# Surrogate-model predictions for known or invented materials (not first-principles results)

When amorphous As31Sb13Ge6Te30Se20 is calculated with ML-r2SCAN+D3 (remark: a learned potential made the glass), the formation energy is 0.02 eV/atom.
When glassy Si₀.₁₆Sb₀.₀₆Te₀.₅₆Se₀.₂₂ is calculated with ML-r2SCAN+D3 (remark: a learned potential made the glass), the formation energy is -0.06 eV/atom.
When glassy Si₀.₂Sb₀.₁₆Te₀.₄₇Se₀.₁₇ is calculated with ML-r2SCAN+D3 (remark: a learned potential made the glass), the formation energy is -0.09 eV/atom.
When amorphous Ge38Si14Se38S10 is calculated with ML-r2SCAN+D3 (remark: a learned potential made the glass), the formation energy is -0.16 eV/atom.